Estimates, from a fitted model

Input parameters for Al₂FePd₃Rb₂S₈: ML-estimated coefficient of thermal conductivity = 1.18 W/(m K)
MnPTe's room-temperature ML-estimated band-gap energy is 0.88 electronvolts.
Likewise, In₃Na₄O₁₃Y₃Zn₂ possesses an ML-estimated melting point of 1839 K.
Key facts about Ag₄BaF₁₈Ge₃
• ML-estimated elastic stiffness constant C44: 12.1 gigapascals